According to ML-DFT (r2SCAN), Hf2Mn5 (C2/m) has an estimated band gap with SOC of 0.00 eV. According to ML-hybrid DFT (HSE06), Rb8Li8Ca7PbBr32 (P42/mnm) has an estimated band gap with SOC of 4.22 eV. At the ML-hybrid DFT (HSE06) level, PbHg4CdZn3Hf3O16 (P2) shows an estimated band gap with SOC of 2.21 eV. At the ML-r2SCAN+rVV10 level, Cs3SrYbAg2Br4Cl6 (P-1) shows an estimated band gap with SOC of 0.23 eV.